Machine-learning estimates, not calculations

Calculations on the vacancy-Fe pair (V_{Si}–Fe_{i}) in Si-I with ML-estimated DFT-HSE06 yield a complex binding energy (V_{Si}[-] + Fe_{i}[+] → (V_{Si}-Fe_{i})[0], positive if bound) of 2.1 eV.

With ML-estimated DFT-HSE06, we obtain for C migration by the interstitial mechanism in Ge (space group Fd-3m) (diamond-cubic, charge -2) a migration barrier of 0.75 eV.

With ML-estimated DFT-HSE06, we obtain for B on C's site next to Sn on C's site in 4H-SiC (space group P63mc) (remark: shallow levels aren't counted) a (-/0) thermodynamic transition level above the valence band edge of 1.56 eV.

With surrogate DFT-HSE06, we obtain for P on Zr's site next to Zn on Zr's site in monoclinic ZrO2 (space group P21/c) (remark: shallow levels aren't counted) a (3-/-) thermodynamic transition level above the valence band edge of 4.47 eV.

Calculations on the Ca-La pair (CaGa–LaGa) in hexagonal GaN with ML-predicted DFT-HSE06 (remark: shallow levels aren't counted) yield a (-/0) thermodynamic transition level above the valence band edge of 0.74 eV.

With ML-DFT-HSE06, we obtain for the Ta-vacancy pair (TaHf–VO) in zircon-type HfSiO4 a complex binding energy (Ta_{Hf}[2-] + V_{O}[2-] → (Ta_{Hf}-V_{O})[4-], positive if bound) of 0.99 eV.

Calculations on Sn on Ge's site next to a vacancy of Ge in zinc-blende SiGe (space group F-43m) (an ordered alloy) with ML-DFT-HSE06 yield a complex binding energy (Fermi energy at the valence band edge, positive if bound) of 0.46 eV.

With surrogate DFT-HSE06, we obtain for the Hf-O pair (Hf_{O}–O_{i}) in monoclinic HfO2 (space group P2_1/c) a complex binding energy (neutral defects, positive if bound) of 5.5 eV.

Calculations on Ag on Si's site next to P on Si's site in alpha-quartz SiO2 (space group P3221) with ML-predicted DFT-HSE06 yield a complex binding energy (Ag_{Si}[-] + P_{Si}[+] → (Ag_{Si}-P_{Si})[0], positive if bound) of 1.8 eV.

Calculations on the Na-Mn pair (Na_{Al}–Mn_{i}) in corundum (Al2O3) with estimated DFT-HSE06 yield a complex binding energy (Na_{Al}[2-] + Mn_{i}[2+] → (Na_{Al}-Mn_{i})[0], positive if bound) of 2.35 eV.

Calculations on the As-Li pair (AsB–LiB) in hexagonal BN with ML-predicted DFT-HSE06 yield a complex binding energy (neutral defects, positive if bound) of 4.32 eV.

With ML-estimated DFT-r2SCAN, we obtain for the S–vacancy pair moving on the As sublattice in zinc-blende AlAs (neutral charge state) a migration barrier of 2.54 eV.

Calculations on the Sn-N pair (Sn_{C}–N_{i}) in diamond (C) with ML-estimated DFT-HSE06 (remark: shallow levels aren't counted) yield a (-/0) thermodynamic transition level above the valence band edge of 3.13 eV.

Calculations on the N-Li pair (N_{O}–Li_{i}) in ordered Hf0.5Zr0.5O2 (space group Pc) (an ordered alloy) with surrogate DFT-HSE06 yield a complex binding energy (neutral defects, positive if bound) of 3.75 eV.

Calculations on interstitial S diffusion in hexagonal La2O3 (neutral charge state) with ML-DFT-r2SCAN yield a migration barrier of 0.86 eV.

With ML-estimated DFT-HSE06, we obtain for the Be-Ti pair (BeIn–TiIn) in ZB InP a complex binding energy (neutral defects, positive if bound) of 1.29 eV.

Calculations on the Cl-Al pair (Cl_{N}–Al_{i}) in wurtzite AlN (space group P6_3mc) with surrogate DFT-HSE06 yield a complex binding energy (Fermi energy at the valence band edge, positive if bound) of -2.59 eV.

With surrogate DFT-HSE06, we obtain for the Zr-F pair (Zr_{Ga}–F_{i}) in β-Ga2O3 a complex binding energy (Zr_{Ga}[+] + F_{i}[-] → (Zr_{Ga}-F_{i})[0], positive if bound) of 1.01 eV.